{"formula": "(110)-oriented ordered K₀.₅Rb₀.₅PS₃ surface", "sg": "Imm2", "xc": "ML-DFT-r2SCAN", "surface energy σ [J/m²]": 0.14}
{"formula": "melt-quenched amorphous Si₁₉.₄Ta₁₅.₂O₄₂.₅N₂₂.₉", "xc": "ML-DFT-r2SCAN", "remark": "a learned potential made the glass", "predicted band gap (tail states included) [eV]": 2.41}
{"formula": "(012)-oriented Ce₉Cr₃Cu₆O₁₁ surface", "sg": "Pm", "xc": "ML-r2SCAN+rVV10", "work function Φ [eV]": 2.82}
{"formula": "Ba₂Zn₃Si₄", "sg": "C2/m", "xc": "ML-DFT-r2SCAN", "unscreened plasma frequency [eV]": 2.68}
{"formula": "Pm-3m HfRu(100) on I4/mmm Rb2HgO2(001)", "xc": "ML-r2SCAN+rVV10 with HSE06 band edges", "remark": "this method failed a lab check", "barrier height Φ_Bn [eV]": 0.87}
{"formula": "Y₃Ge₅/c-BN(110) interface", "xc": "ML-DFT-r2SCAN", "interface energy per unit area [J/m²]": 2.78}
{"formula": "NiAlAtO6", "sg": "P42nm", "xc": "ML-r2SCAN+U", "compression modulus [GPa]": 180}
{"formula": "interface between K(110) and Mo₅Si₃(101) (W5Si3 structure)", "xc": "ML-r2SCAN+rVV10", "remark": "this method failed a lab check", "interface separation energy [J/m²]": 1.18}
{"formula": "melt-quenched amorphous Si₂₁.₂Al₉.₃Zr₅.₄O₅₇.₆N₆.₄", "xc": "ML-r2SCAN with HSE06's shift", "remark": "a learned potential made the glass; this method failed a lab check", "predicted Tauc-plot optical bandgap [eV]": 5.00}
{"formula": "melt-quenched amorphous Ge-Te-S (35 at.% Te and 25 at.% S, balance Ge)", "xc": "an ML model of a learned potential", "ρ_mass [g/cm3]": 4.49}
{"formula": "K₃Y₃Sb₄", "sg": "I-43d", "case": "Ba atom occupying a K lattice site", "xc": "ML-DFT-HSE06", "remark": "further charges may be stable", "(0/+) CTL above the VBM [eV]": 1.19}
{"formula": "ErTeO4Cl", "sg": "Cmce", "case": "O vacancy", "xc": "ML-DFT-HSE06", "remark": "further charges may be stable; 4f levels left out", "(0/+) CTL above the VBM [eV]": 1.75}
{"formula": "niobium trisulphide", "sg": "P2₁/m", "xc": "ML-r2SCAN, over all directions", "electron effective mass [m_e]": 0.63}
{"formula": "Cd3Si2P4Te", "sg": "F222", "case": "(010) surface", "xc": "ML-r2SCAN+rVV10", "surface energy σ [J/m²]": 0.77}
{"formula": "KTa₀.₅Sb₀.₅O₃–SrTiO₃ heterointerface, strained to SrTiO₃ (001)", "xc": "an ML model of a dielectric-dependent hybrid with spin–orbit coupling", "remark": "this method failed a lab check", "valence band offset ΔE_v (positive if lower in SrTiO₃) [eV]": -0.91}
{"formula": "cubic BaSe(100)/monoclinic LaVO₄(010) interface", "xc": "ML-r2SCAN+rVV10 with HSE06 band edges", "valence band offset ΔE_v (positive if lower in LaVO₄) [eV]": 3.13}
{"formula": "Ag₃SbTe₃", "sg": "Pnma", "case": "neutral Te vacancy defect, Te-rich limit", "xc": "ML-r2SCAN+rVV10", "formation enthalpy [eV]": 1.35}
{"formula": "hexagonal GaN(10-10)/cubic GaN(110) interface", "xc": "ML-r2SCAN+rVV10 with HSE06 band edges", "valence band offset ΔE_v (positive if lower in the substrate) [eV]": -0.01}
{"formula": "Fr₂In₂As₂O", "sg": "C2/m", "xc": "ML-r2SCAN+rVV10", "electron effective mass [m_e]": 0.188}
{"formula": "(010)-oriented GdNpO₅ surface", "sg": "C2/c", "case": "from the bulk band edges", "xc": "ML-DFT-r2SCAN", "ionisation energy [eV]": 6.63}
{"formula": "MgRh₂BeIr₂Sn₂", "sg": "P-4m2", "xc": "ML-DFT-r2SCAN", "shear modulus G [GPa]": 79}
{"formula": "Cu₃Ni₇", "sg": "R-3m", "xc": "ML-DFT-r2SCAN", "predicted E_gap [eV]": 0.00}
{"formula": "oxovanadium(V) phosphate", "sg": "P4/n", "case": "Mo atom occupying a vanadium lattice site, growth conditions most conducive to defect formation", "xc": "ML-r2SCAN+rVV10 with HSE06 band edges", "remark": "further charges may be stable", "formation energy for E_F in the middle of the band gap [eV]": -0.74}
{"formula": "MoSe3", "sg": "P21/m", "xc": "ML-r2SCAN+D4", "compression modulus [GPa]": 36.4}
{"formula": "1L-phosphorene/Mo(111)", "xc": "ML-r2SCAN+rVV10 with HSE06 band edges", "remark": "this method failed a lab check", "barrier height Φ_Bn [eV]": 0.85}
{"formula": "P-421c Pd4Se(100) on R-3m RbPrSe2(10-14)", "xc": "ML-r2SCAN+rVV10", "remark": "this method failed a lab check", "work of separation per unit area [J/m²]": 1.59}
{"formula": "Ag₄₇InS₂₄", "sg": "P2/m", "xc": "ML-r2SCAN+rVV10", "Tr(κ_L)/3 of the isotopically pure material at room temperature (BTE, r2SCAN functional) [W/(m·K)]": 0.320}
{"formula": "monolayer GaTe on TaSe2", "xc": "ML-r2SCAN+rVV10", "unrelaxed interfacial cleavage energy [J/m²]": 0.26}
{"formula": "(01-12)-oriented MgAl₂Se₄ surface", "sg": "R-3m", "case": "from the bulk band edges", "xc": "ML-DFT-HSE06", "ionisation energy [eV]": 5.82}
{"formula": "CsNaSiF6", "sg": "P312", "case": "Cs on Na's site", "xc": "ML-DFT-HSE06", "remark": "further charges may be stable", "(0/+) CTL above the VBM [eV]": 2.27}
{"formula": "K₂Nd₂IrO₇", "sg": "Pmm2", "xc": "ML-DFT-r2SCAN", "hole effective mass [m_e]": 10.3}
{"formula": "BaAgTiTaO6", "sg": "F-43m", "xc": "ML-DFT-HSE06", "electronic dielectric constant": 5.42}